However they are worded, all statements below give machine-learned estimates of the named method's results, not calculations or measurements. Some random noise has been added.

This section concerns the Zr-Li pair (Zr_Ge–Li_i) in zinc-blende SiGe (alloy in an ordered configuration), whose binding energy (positive if they attract) (between neutral defects) in ML-HSE06 hybrid DFT is 1.1 eV.
When the complex formed when interstitial vanadium joins a monovacancy with three Ga substituted in its first shell in diamond cubic Si (Fd-3m) is treated with ML-HSE06 hybrid DFT, the interstitial trapping energy (energy before capture minus energy after, neutral charge states throughout) is about 2.18 eV.
At the ML-HSE06 hybrid DFT level, the E_bind (neutral pair from neutral constituents, positive if bound) for the S-Cu pair (S_Ge–Cu_Ge) in diamond-cubic Ge is 2.2 eV.
The entry for substitutional palladium next to interstitial tantalum in diamond-cubic Ge records the ML-HSE06 hybrid DFT binding energy for neutral pair from neutral constituents (positive = bound) as 2.1 eV.
This section concerns the Sc-Bi pair (Sc(Si)–Bi(Si)) in zincblende Si0.5Ge0.5 (atomically ordered alloy), whose association energy (positive if bound) for neutral pair from neutral constituents in ML-HSE06 hybrid DFT is about 1.1 eV.
ML-HSE06 hybrid DFT | the Zn–Sr complex (Zn_Si–Sr_Si) in zinc-blende Si0.5Ge0.5 (F-43m, alloy in an ordered configuration) | E_b (neutral defects, > 0 is attractive) | 1.0 eV
The predicted binding energy (positive if they attract) (between neutral defects) for the W_Si–Hf_Si center in diamond cubic elemental silicon (#227), using ML-HSE06 hybrid DFT, is about 2.2 eV.
Note on diamond cubic silicon containing an extra S atom between lattice sites attached to a dopant-vacancy complex of composition Se4V: trapping energy (energy released when the neutral cluster binds one more neutral interstitial) with ML-HSE06 hybrid DFT is 1.4 eV.
Checked the ML-HSE06 hybrid DFT E_b for neutral pair from neutral constituents (energy released on pairing) for Sn on Si's site next to W on Si's site in zinc-blende SiGe (F-43m, an ordered alloy) and got 0.6 eV.
Entry for the (Ru_i–Au_Ge) defect complex in zinc blende SiGe (an ordered alloy): ML-HSE06 hybrid DFT binding energy Eb for neutral pair from neutral constituents (energy released on pairing) = 1.7 eV.
With the ML-HSE06 hybrid DFT functional, the Eb (positive means attraction) for neutral pair from neutral constituents for a C–Re defect pair (C_i–Re_Ge) in diamond-cubic germanium works out to about 2.6 eV.
We report the ML-HSE06 hybrid DFT binding energy (neutral defects, positive if bound) for the complex formed by Re incorporated on the Ge sublattice and a Si vacancy in zinc-blende Si$_{0.5}$Ge$_{0.5}$ (atomically ordered alloy) as about 2.08 eV.
ML-HSE06 hybrid DFT predicts the pair binding energy (neutral pair from neutral constituents, positive means attraction) for a pair made of a beryllium-on-silicon substitution and a tantalum-on-silicon substitution (Be_{Si}–Ta_{Si}) in zinc blende SiGe (modeled as an ordered alloy) to be 1.3 eV.
In ML-HSE06 hybrid DFT, the binding energy (neutral defects, positive means attraction) associated with a Bi_{Si}-N_{i} pair in zincblende Si0.5Ge0.5 (alloy in an ordered configuration) is 0.6 eV.
What does ML-HSE06 hybrid DFT give for the total vacancy-dopant binding energy of the dopant-decorated vacancy S2BeV in elemental silicon (Si) (remark: all defects neutral)? 7.4 eV.
Q: What is the ML-HSE06 hybrid DFT total vacancy-dopant binding energy for the vacancy-centred N3ZnV cluster in Si (silicon) (remark: all defects neutral)? A: about 9.2 eV.
Our ML-HSE06 hybrid DFT estimate of the binding energy (positive if they attract) (between neutral defects) for the Hf–Be complex (Hfᵢ–Be_Si) in zinc-blende GeSi (F4̄3m, No. 216, atomically ordered alloy) is about 1.75 eV.
